ML-r2SCAN meta-GGA gives Li4TaTi2Sn2Pt11 in #123 a bulk modulus divided by modulus of rigidity of 2.48.

ML-r2SCAN meta-GGA predicts that YbPdSi in #186 has a bulk modulus divided by modulus of rigidity of 2.43.

ML-r²SCAN+rVV10 predicts that Sr6Sb5 in #12 has a bulk modulus divided by modulus of rigidity of 1.66.

ML-r2SCAN meta-GGA predicts that Nb4ZnCu3 in #123 has a bulk modulus divided by modulus of rigidity of 3.85.